Surrogate-model predictions

| crystal | theory | W_sep [J/m^2] |
|---|---|---|
| DyCl₃(001) [Cmcm]/BaNb₂O₆(001) [C222₁] stack | surrogate r2SCAN+rVV10 | 0.44 |
| ScNi₂(110) [Fd-3m]/MnPd(110) [P4/mmm] stack | surrogate r2SCAN+rVV10 | 3.65 |